Estimates for ideal, clean interfaces

1. RuAl(100) on Tm(0001): ML-estimated r2SCAN+rVV10 ideal work of separation (W_sep) 5.06 J/m2
2. RuB2(100) on Ag3Sn(001): ML-estimated r2SCAN+rVV10 ideal work of separation (W_sep) 2.37 J/m2